Calculated results with some random noise added

With approximate HSE06, we obtain for a substitutional Sb dopant complexed with interstitial C (Sb(Si)–C(i)) in Si-I an E_b for (Sb(Si)-C(i))^0 formed from Sb(Si)^+ + C(i)^- (energy cost of separating the pair) of 0.68 eV. Calculations on Ca on Al's site next to Ti on Al's site in alpha-Al2O3 in R-3c with approximate HSE06 yield an E_b for (Ca(Al)-Ti(Al))^+ formed from Ca(Al)^0 + Ti(Al)^+ (energy cost of separating the pair) of 0.79 eV. Calculations on Al on Hf's site next to interstitial H in monoclinic HfO2 in P21/c with approximate HSE06 yield an E_b for neutral pair from neutral constituents (energy cost of separating the pair) of 5.41 eV.